TcAl$_2$O$_4$F$_2$ (space group Pnma) was studied in ML-HSE06, where its estimated VBM–CBM gap equals 3.47 eV.

CsBSe$_3$ (space group Immm) was studied in ML-HSE06, where its estimated VBM–CBM gap equals 2.49 eV.